Estimated by a model fitted to DFT

According to surrogate r²SCAN+rVV10, Pm-3m Ti3AlN(100) on Ibam SiS2(010) (remark: this method failed a lab check: work of separation) has a work of separation of 1.9 J/m².
At the surrogate r²SCAN+rVV10 level, the I-4 Ti3Ge (101)/I4_1md TaP (101) interface shows a work of separation of 3.83 J/m².
At the surrogate r²SCAN+rVV10 level, TiC (110) covered by Os (0001) (remark: this method has passed no lab check, and failed one on pairs that react) shows a work of separation of 5.41 J/m².
According to surrogate r²SCAN+rVV10, the P-6m2 LiPd (10-10)/Im-3m Na (110) interface has a work of separation of 1.52 J/m².
At the surrogate r²SCAN+rVV10 level, R-3m PtCoO2(01-12) on I4/mcm Pt3Ge(211) shows a work of separation of 2.09 J/m².
According to surrogate r²SCAN+rVV10, the P-3m1 Ta2C (01-11)/Fm-3m CsF (110) interface (remark: this method failed a lab check: work of separation) has a work of separation of 0.81 J/m².
At the surrogate r²SCAN+rVV10 level, P-3m1 Ti2O(10-10) on P41212 SiO2(101) (remark: this method failed a lab check: work of separation) shows a work of separation of 3.37 J/m².
At the surrogate r²SCAN+rVV10 level, the Immm V3B4 (001)/Fm-3m PrN (100) interface (remark: this method failed a lab check: work of separation) shows a work of separation of 2.36 J/m².
According to surrogate r²SCAN+rVV10, the P6_3/mmc Be (10-10)/Fm-3m AcH2 (111) interface has a work of separation of 1.63 J/m².
At the surrogate r²SCAN+rVV10 level, the R-3c LaCuO3 (11-20)/P4/mmm TiAl (001) interface shows a work of separation of 6.64 J/m².
According to surrogate r²SCAN+rVV10, the P6_3/mmc Cr2AlC (0001)/Pnma Cr3C (001) interface has a work of separation of 6.07 J/m².
At the surrogate r²SCAN+rVV10 level, the I4/mmm NbGa3 (001)/Fd-3m LuRh2 (111) interface shows a work of separation of 3.87 J/m².